Machine-learning estimates, not calculations

## HfO2 (P21/c), N migration by the vacancy mechanism, monoclinic, on O's site, paired with a vacancy of O, charge -1
ML-estimated r2SCAN results
migration barrier: 3.05 eV

## 3C-SiC (F-43m), Al on C's site next to Be on Si's site
surrogate HSE06 results
E_bind (isolated defects minus complex) for (Al(C)–Be(Si))³⁺ from Al(C)²⁺ + Be(Si)⁰ + h⁺: 3.06 eV